Values estimated by a neural network for possibly hypothetical materials (not calculations)

## amorphous Si76C11N5O8 (at.%, 2.313 g/cc)
ML-r2SCAN+rVV10 results
remark: a learned potential made the glass
per-atom formation energy: -0.14 eV atom⁻¹

## amorphous Co81Ir19 (at.%)
ML-r²SCAN results
remark: a learned potential made the glass
density: 11.54 g cm⁻³

## Ti4Fe [I4/m], (310) surface
ML-r2SCAN+rVV10 results
E_vac − E_F: 4.29 eV

## amorphous Si0.62Y0.24Al0.14O0.64N0.78
ML-r2SCAN+rVV10 results
remark: a learned potential made the glass
density: 3.57 g cm⁻³

## SrAc3CuNi3C8 [Pc]
ML-r²SCAN results
shear modulus: 53 GPa

## GaScO3 [Pnma]
ML-r2SCAN, with HSE06's ε∞ results
total (electronic + ionic) dielectric constant: 24.0

## monolayer Bi2Se3 on Ag(110)
ML-r2SCAN+rVV10 results
unrelaxed work of separation W_sep: 0.84 J/m2

## largely disordered AlHf in contact with a-HfO2, with 7 O/nm² at the interface
ML-r²SCAN results
remark: a learned potential made the glass
unrelaxed work of separation: 3.11 J/m2

## HfSi3BN3 [Pm-3m], (221)-oriented surface
ML-RPBE results
adsorption energy of OH calculated with the RPBE functional: -1.15 eV

## BaCa2Te3 [P-3m1], T = 300 K
ML-r2SCAN+rVV10 results
isotopically pure lattice thermal conductivity: 4.7 W m⁻¹ K⁻¹

## 1L PtS2 supported on Mg (10-10)
ML-r2SCAN+rVV10 results
unrelaxed work of separation W_sep: 1.71 J/m2

## In2Ga9Al [P4/mmm], (110) surface
an ML model of the study of adsorption in HSE06 (starting from r2SCAN's structures) results
ΔE_O* (HSE06): -0.13 eV

## Al (111) (Fm-3m) grown on HfSiS (001) (P4/nmm)
ML-r2SCAN+rVV10 results
remark: this method failed a lab check
W_sep: 0.57 J/m2

## amorphous Ta2O5–TiO2–HfO2–ZrO2 (51.5 mol% Ta2O5, 19.7 mol% TiO2, 15.2 mol% HfO2, 13.6 mol% ZrO2)
ML-r2SCAN+rVV10 results
remark: a learned potential made the glass
Young's modulus: 102 GPa

## TiVOs [I4mm]
ML-r2SCAN+rVV10 results
shear modulus: 126 GPa

## RbNa2LaBr6 [R3]
ML-r2SCAN+rVV10 results
effective mass of holes: 11.0 m_e

## amorphous B0.48Si0.37Al0.15O0.86N0.55
ML-r²SCAN results
remark: a learned potential made the glass
ε(0): 5.24

## ScSe on BP(001)
ML-r2SCAN with HSE06 band edges results
remark: this method failed a lab check
n-type barrier height: 1.21 eV

## 4H-SiC covered by a-Ti2Ta2O9
ML-r2SCAN with hybrid band edges results
remark: a learned potential made the glass; this method failed a lab check
electron injection barrier: -0.03 eV

## Hg2Ge2AsP3 [C2], Li on Hg's site, in the growth that favours it most
ML-r2SCAN with HSE06 band edges results
remark: further charges may be stable
defect formation energy E^f for a mid-gap Fermi level: 0.51 eV

## amorphous Ga16Ge21Sb63 (at.%)
ML-r2SCAN+rVV10 results
remark: a learned potential made the glass
per-atom formation energy: 0.09 eV atom⁻¹

## TiPd6Ge [P4/mmm]
ML-r²SCAN results
ħω_p: 2.50 eV

## Ca2Co3O8 [P2/c], (120)-oriented surface, from the bulk band edges
ML-HSE results
E_vac − E_VBM: 6.54 eV

## Pd [Fm-3m], dilute Au solute
ML-r²SCAN results
enthalpy of solution from the pure element: -0.13 eV

## CrOBr bilayer
ML-r2SCAN+rVV10 results
remark: this method failed a lab check
work of separation W_sep: 0.251 J/m2

## AgAl11O17 [P63/mmc], Ag and Al on each other's sites, charge: 0
ML-r²SCAN results
formation energy of a pair of neighbouring anti-site defects: 3.39 eV

## PtTa8Mo3O32 [P1]
ML-r²SCAN results
predicted E_gap: 1.07 eV

## AlGaN2 (10-10) with a VNi2Ga overlayer
ML-r2SCAN with HSE06 band edges results
remark: this method failed a lab check
n-type barrier height: 1.77 eV

## ZnMnO3 [R-3], (10-14) surface, from the bulk band edges
ML-r²SCAN results
E_vac − E_VBM: 7.34 eV

## zinc silicon diarsenide [R3m], (01-18)-oriented surface
ML-r2SCAN+rVV10 results
E_surf: 0.67 J/m2

## HfPt2Si2 [P4/mbm], (211)-oriented surface
ML-r²SCAN results
E_vac − E_F: 4.56 eV

## Cu2MnTe3 [Imm2]
ML-HSE06+D3 results
predicted E_gap: 0.00 eV